ML-r²SCAN+rVV10 with HSE06 band edges gives Sc$_2$O$_3$ (100) with a c-BN (110) overlayer a valence offset (film less substrate) of 0.90 eV. ML-r²SCAN+rVV10 predicts that Cu$_3$AuGa$_4$Te$_8$ [#1] has a static dielectric constant of 14.9.